Values estimated by a neural network for materials that may not exist

With ML-DFT (r2SCAN), we obtain for Cd₅Te₄ (space group No. 12) a mean linear thermal expansion at 300 K of 14.5 ppm/K.
Calculations on an orthorhombic FeAl₃Si₂ (001) contact on cubic AlAs (110) with ML-r2SCAN+rVV10 with HSE06 band edges (remark: this method failed a lab check) yield an electron barrier of 0.86 eV.